Estimated by a model fitted to DFT

compound & space group & system & functional & remark & result \\
\hline
zinc-blende ZnSe & - & first-neighbour pair formed by Cd on the Zn sublattice and Ta substituting for Zn & estimated HSE06 & shallow levels aren't counted & transition level above valence band (0/-1) 2.38 eV \\
c-Si & - & nearest-neighbor pair of interstitial silicon and platinum on the silicon site & ML-HSE06 & shallow levels aren't counted & thermodynamic +1/0 level above the valence band 0.42 eV \\
Y2O3 & Ia-3 & +2 state of S(i), bixbyite & estimated r2SCAN & - & energy barrier for diffusion (excluding formation) 1.56 eV \\
2H-MoS2 & P63/mmc & Li on Mo's site next to Sn on Mo's site & ML-estimated HSE06 & - & neutral complex dissociation energy 0.8 eV \\